Estimated by a model fitted to DFT

surrogate HSE06 gives a complex of a chromium interstitial and a lithium interstitial in 4H-SiC a binding energy (positive if they attract) (Cr_i(+2) + Li_i(+1) → Cr_i–Li_i(+3)) of -0.49 eV.
estimated HSE06 predicts that N on O's site next to Sn on Zr's site in baddeleyite (ZrO2) (remark: shallow levels aren't counted) has a ε(+5/+4) − E_V of 0.9 eV.